Approximate values from a learned model for real and hypothetical materials (not calculations):

[ML-RPBE] orthorhombic BaNi5Cd2O8 (space group Cmmm), (150) surface: RPBE adsorption energy of S = -0.14 eV
[ML-RPBE] hexagonal ZrMoGa (space group P-62m), (11-21) surface: RPBE Ead(OH) = -1.75 eV
[ML-RPBE] monoclinic Y2CoGa2 (space group C2/m), (10-1) surface: RPBE Ead(CO) = -1.82 eV
[an ML model of the study of adsorption in HSE06 (starting from r²SCAN+rVV10's structures)] monoclinic Ag2ZnSnSe2S2 (space group Pc), (011) surface: E_ads(O) from HSE06 = 2.27 eV
[ML-r2SCAN] monoclinic Nb2Se2S (space group P21/m), (10-1) surface: meta-GGA (r2SCAN) adsorption energy for *H = 0.32 eV
[ML-r2SCAN] rhombohedral MgRh3In3 (space group R-3m), (0001) surface: E_ads of NH3 (r2SCAN) = -0.85 eV
[ML-r2SCAN] monoclinic MnAlZrO5 (space group Cc), (31-1) surface: meta-GGA (r2SCAN) adsorption energy for *O = 1.79 eV
[ML-RPBE] rhombohedral Sc3Ir4Sn (space group R-3m), (10-11) surface: RPBE adsorption energy of H = -0.69 eV
[ML-RPBE] cubic SnH2F2 (space group Im-3m), (111) surface: RPBE Ead(OH) = 1.41 eV
[ML-RPBE] Mg16Sc3AgTeN (space group I4mm), (112) surface: RPBE adsorption energy of S = -2.51 eV
[ML-r2SCAN] monoclinic Sr2RhSnO6 (space group P21/c), (010) surface: meta-GGA (r2SCAN) adsorption energy for *F = -0.33 eV
[an ML model of the study of adsorption in HSE06+D4 (starting from r²SCAN's structures)] VMoB2 (space group Amm2), (001) surface: E_ads of CO (HSE06+D4) = -2.89 eV
[ML-r2SCAN] monoclinic La3Cu3B2 (space group P21), (011) surface: E_ads of CO (r2SCAN) = -2.31 eV
[an ML model of the study of adsorption in HSE06 (starting from r²SCAN's structures)] cubic Ra2CaMoO6 (space group Fm-3m), (100) surface: ΔE_ads(CO) at the HSE06 level = -0.77 eV
[ML-RPBE] monoclinic Rh4CuZn (space group C2/m), (310) surface: RPBE adsorption energy of H = -0.48 eV
[an ML model of the study of adsorption in HSE06+D4 (starting from r²SCAN's structures)] orthorhombic Pt3Ga2As (space group Cmcm), (001) surface: N adsorption energy (HSE06+D4) = 1.53 eV
[ML-RPBE] LaNi4As2 (space group P42/mnm), (211) surface: RPBE adsorption energy of H = -0.51 eV
[ML-RPBE] orthorhombic Zn15PdTe15 (space group Pmm2), (010) surface: RPBE adsorption energy of H = 0.45 eV
[ML-RPBE] rhombohedral Ti7CdC6H2 (space group R3m), (10-11) surface: RPBE Ead(CO) = -1.33 eV
[ML-r2SCAN] Ba5AgIn2 (space group I4/mcm), (211) surface: meta-GGA (r2SCAN) adsorption energy for *H = -0.73 eV
[ML-r2SCAN] Si2In (space group Pnnm), (100) surface: meta-GGA (r2SCAN) adsorption energy for *H = -0.35 eV
[an ML model of the study of adsorption in HSE06 (starting from r²SCAN+rVV10's structures)] monoclinic Na3InAs3 (space group C2/m), (001) surface: ΔE_ads(CO) at the HSE06 level = -0.19 eV
[ML-RPBE] tetragonal ThNiO2 (space group P4/mmm), (001) surface: RPBE adsorption energy of O = -1.05 eV
[ML-RPBE] Sr2ZrSn3Au10 (space group C2/m), (20-1) surface: RPBE adsorption energy of O = -0.03 eV
[ML-BEEF-vdW, on RPBE's structures] Hf3Ti3WSe6S8 (space group P-3), (0001) surface: E_ads(C) from BEEF-vdW = 4.37 eV
[an ML model of the study of adsorption in HSE06+D4 (starting from r²SCAN+rVV10's structures)] hexagonal Mg2Zn (space group P6222), (10-10) surface: E_ads of HCOO (HSE06+D4) = -3.03 eV
[ML-RPBE] triclinic Ca2LaGa3Si3Pt6 (space group P1), (112) surface: RPBE adsorption energy of N = -0.31 eV
[ML-RPBE] monoclinic GaB2H (space group P2/c), (100) surface: RPBE adsorption energy of N = 0.85 eV
[an ML model of the study of adsorption in HSE06+D4 (starting from r²SCAN+rVV10's structures)] rhombohedral Cd5Hg5Te3Se5S2 (space group R3m), (0001) surface: S adsorption energy (HSE06+D4) = 0.84 eV
[ML-RPBE] rhombohedral Sc5CdO3 (space group R-3c), (11-20) surface: RPBE adsorption energy of N = -2.63 eV
[ML-RPBE] monoclinic La2SnN (space group C2/m), (100) surface: RPBE Ead(CH3) = 0.46 eV
[ML-r2SCAN] orthorhombic MoCo2C (space group Cmcm), (010) surface: meta-GGA (r2SCAN) adsorption energy for *O = -0.46 eV